These calculated values have been blurred a little, so none is exact

When the Ca-Ta pair (CaHf–TaHf) in monoclinic hafnium oxide (P21/c) is calculated with approximate HSE, the pair binding energy (> 0 is attractive) for (Ca_{Hf}–Ta_{Hf})′ formed from Ca_{Hf}′′ + Ta_{Hf}^• is 0.28 eV.